Estimates, from a fitted model

Columns: ML-estimated static relative permittivity; ML-estimated electronic permittivity; ML-estimated bulk modulus [GPa]
CsK4MnNi2F11, 6.4, 2.1, 53
Sr2LaNbO6, 32.7, 4.3, 125
Ca2MgGe2O7, 12.8, 2.9, 90
IrF2, 6.4, 4.1, 131
O0.96Se0.04 (P3221), 4.09, 2.6, 7.7
Lu2Cr2Si3N10, 13.4, 6.2, 158
Ba2H2IrBrO7, 9.0, 3.7, 42.5
Cu4PtC4N4O2, 5.7, 4.2, 31.6
MoBiTeAgO8, 25.6, 5.2, 77
Li2MgVO4, 12.3, 3.8, 102
Na3TaAl0.0608Mn0.0152O4.115, 11.8, 3.1, 76
SrGe2Fe2O8 (Pnma), 10.8, 3.6, 89
Al3FeAuO7, 12.2, 4.3, 192
Ti0.25Zr0.25Hf0.25Sn0.25Se0.1Te1.9, 34.3, 16, 32.0
Ba2LaTaO6, 39.7, 4.3, 130
MgTa4O11, 30.4, 4.6, 192